(100) triclinic Zr15SnO32 surface [No. 1]
functional: ML-r2SCAN
surface energy: 1.48 J/m²